Estimated by a model fitted to DFT

We ran surrogate r2SCAN+rVV10 on tetragonal TiAl(001)/tetragonal YSi₂(001) and found that its work of separation is 5 J/m².